1. Ba6SeS5 (Pm), Se on S's site: ML-r²SCAN+rVV10 with HSE06 band edges (remark: further charges may be stable) (1+/0) CTL above the VBM 0.1 eV
2. amorphous Sb81Ta15Sr4 oxynitride with 19% N: ML-HSE (remark: a learned potential made the glass) predicted electronic band gap taking tail states into account 3.0 eV
3. crystalline Os3Tc on amorphous Al2O3: ML-r²SCAN (remark: a learned potential made the glass; this method failed a lab check) WF_eff 4.8 eV
4. KLiTiS3 (C2/c, No. 15), S on the Ti site: ML-DD-RSH-CAM (remark: further charges may be stable) (1+/0) CTL above the VBM 1.0 eV
5. NaNbO3 (Pnma, No. 62): ML-r²SCAN K0 132 GPa
6. YTi5 (P21/c, No. 14): ML-r²SCAN predicted band gap 0.0 eV
7. Nd4Ti3O12 (R-3), (10-17) surface: ML-r²SCAN surface energy 1.2 J m⁻²
8. Zn2TaN3 (Cmc21), Li on Zn's site: ML-HSE (remark: further charges may be stable) (0/1-) CTL above the VBM 0.3 eV